These calculated values have been blurred a little, so none is exact.

If you need the transition level below conduction band (+5/+3) for a nearest-neighbor H$_\text{i}$–S$_\text{O}$ pair in beta-Ga$_2$O$_3$ (remark: S_O–H_i(+5) may not be converged; the host may rearrange around S_O–H_i(+5)), approximate DFT-HSE06 gives 3.23 eV.
The approximate DFT-HSE06 functional places the transition level below conduction band (-1/-2) for a nearest-neighbor V$_\text{Al}$–O$_\text{N}$ pair in wurtzite AlN (No. 186) at 3.2 eV.
Result for a nearest-neighbor H$_\text{i}$–V$_\text{Zn}$ pair in ZnTe (No. 216) (remark: v_Zn–H_i(-3) is lower with its parts further apart), approximate DFT-HSE06 level, transition level below conduction band (-1/-3): about 0.1 eV.
At the approximate DFT-HSE06 level, the transition level below conduction band (-1/-2) for a nearest-neighbor Nb$_\text{Zr}$–Mg$_\text{Zr}$ pair in baddeleyite (ZrO$_2$) is about 0.50 eV.
For reference, the approximate DFT-HSE06 transition level below conduction band (+1/0) for V$_\text{Hf}$ in zircon-type HfSiO$_4$ (remark: the host may rearrange around v_Hf(+1)) is about 6.3 eV.
Within approximate DFT-HSE06, the transition level below conduction band (+3/+2) for a nearest-neighbor V$_\text{C}$–O$_\text{C}$ pair in 3C-SiC (No. 216) comes to 1.79 eV.
For the transition level below conduction band (0/-1) of a nearest-neighbor F$_\text{i}$–Cl$_\text{C}$ pair in 4H-SiC (No. 186), approximate DFT-HSE06 yields about -0.1 eV.
In the case of N on O's site next to N on O's site in HfO2 (Pca21) (remark: N_O–N_O(+4) may not be converged), the transition level below conduction band (+4/+3) from approximate DFT-HSE06 is 4.54 eV.
With the approximate DFT-HSE06 functional, the transition level below conduction band (-1/-2) for a nearest-neighbor V$_\text{F}$–La$_\text{Ca}$ pair in CaF$_2$ (No. 225) works out to -0.23 eV.
For a nearest-neighbor C$_\text{i}$–P$_\text{Si}$ pair in c-Si, the transition level below conduction band (+1/0) expected from approximate DFT-HSE06 is about 1.21 eV.
Evaluating the transition level below conduction band (+1/-1) for a nearest-neighbor O$_\text{i}$–Hf$_\text{In}$ pair in InGaZnO$_4$ (No. 10, an ordered alloy) with approximate DFT-HSE06 gives about 0.5 eV.
